Calculated results with some random noise added

approximate r2SCAN gives vacancy-assisted diffusion of substitutional Li on Zn sites in ZnSe in F4̄3m, cubic (zinc-blende, q = -3) (remark: The guest and the vacancy have formal charges of one sign, so they may repel, and be kept together only by the definition) a ΔE_m for 3D migration of 1.14 eV.